Neural-network predictions (not simulated directly)

Calculations on a (100) slab of manganese palladium sulfide Mn₅PdS₈ in F4̄3m with ML-RPBE yield a DFT-RPBE adsorption energy E_ads of N of 1.65 eV.

With ML-r²SCAN+rVV10 with HSE06 band edges, we obtain for a vanadium atom occupying an In lattice site in ordered InAs₀.₅P₀.₅ in R3m (remark: further charges may be stable) a transition level ε(0/-1) measured from the VBM of 1.06 eV.

With ML-r²SCAN with hybrid band edges, we obtain for GaN with an amorphous Ga₀.₆Sn₀.₄O₁.₇ overlayer (remark: a learned potential made the glass; this method failed a lab check) an electron injection barrier of -0.66 eV.

With ML-HSE06, we obtain for magnesium tetraborate in Cmcm an electronic dielectric constant of 2.85.

With ML-r²SCAN, we obtain for a (310) slab of ordered Ti₀.₇₅Zr₀.₂₅C in Pm3̄m a surface energy γ of 2.08 J/m2.

Calculations on a neutral vacant N site (VN) in zinc titanium molybdenum nitride Zn₂TiMoN₄ in R3m (under nitrogen-rich conditions) with ML-r²SCAN yield an E_f of 1.42 eV.

With ML-G0W0 with spin-orbit coupling, we obtain for ordered KMg₀.₅Cd₀.₅As in P4̄m2 an estimated band gap E_g of 1.46 eV.

Calculations on ordered Si₀.₁₂₅Sn₀.₁₂₅Ge₀.₇₅ in Cmmm with ML-r²SCAN yield a shear modulus of elasticity of 46.0 GPa.

With ML-r²SCAN, we obtain for a (113) slab of In-Pd-Ga compound In₂Pd₇Ga in P4/mmm a surface energy γ of 1.34 J/m2.

With ML-r²SCAN, we obtain for the Al-Mn-In compound Al₂MnIn in Fm3̄m an estimated band gap E_g of 0.00 eV.

With ML-r²SCAN, we obtain for CaBi₂ on AlN(0001) an interfacial energy σ of 1.20 J/m2.

With ML-HSE06 + spin-orbit coupling, we obtain for In0.1875Al0.125Ga0.6875P/GaAs on GaAs(001) (remark: this method failed a lab check) a valence band offset E_v(In₀.₁₈₇₅Al₀.₁₂₅Ga₀.₆₈₇₅P) − E_v(GaAs) of -0.43 eV.

Calculations on a film of largely disordered AlIr on amorphous Al₂O₃, with 4.5 O/nm² at the interface with ML-r²SCAN (remark: a learned potential made the glass) yield a W_sep (unrelaxed) of 3.56 J/m2.

Calculations on the terbium scandium sulfide TbScS₃ in P2₁/m with ML-r²SCAN yield a hole effective mass of 0.67 m_0.

With ML-r²SCAN with HSE06 band edges, we obtain for ScPd on diamond(110) (remark: this method failed a lab check) an n-type Schottky barrier of 4.36 eV.

Calculations on La₃TaGa₂₁GeN₂₇ in Cm with ML-r²SCANh yield a formation energy from the elements of -0.70 eV/atom.

With ML-r²SCAN+rVV10, we obtain for a neutral vacant O site (VO) in Ba₃Te₂SO₁₂ in I4̄m2 (under oxygen-rich conditions) an E_f of 1.47 eV.

With ML-r²SCAN with HSE06's shift, we obtain for amorphous Ta₀.₅₅S₀.₂₆Ge₀.₁₉ (remark: a learned potential made the glass; this method failed a lab check) an estimated E_Tauc of 2.62 eV.

Calculations on Y8CrGa2 in C2/m with ML-r²SCAN yield a plasma energy of 1.53 eV.

With ML-PBEsol, we obtain for the yttrium nickel boride YNi₄B in P6/mmm a resistivity ρ at 300 K of 17.9 μΩ cm.

Calculations on a (011) slab of Dy₂OS₂ in P2₁/c with ML-r²SCAN yield a surface energy γ of 0.87 J/m2.

Calculations on Sm₂SiSe₅ in P2₁/c (for T = 300 K) with ML-r²SCAN yield a lattice thermal conductivity without isotope scattering of 1.08 W m⁻¹ K⁻¹.

Calculations on a (010) slab of C₁₀H₁₂MnN₂S₆ in C2/c (from the bulk band edges) with ML-r²SCAN+rVV10 yield an ionisation energy of 5.09 eV.

Calculations on the Cu-Fe-Pd compound CuFe₁₀Pd₂ in Immm with ML-r²SCAN yield an estimated band gap E_g of 0.00 eV.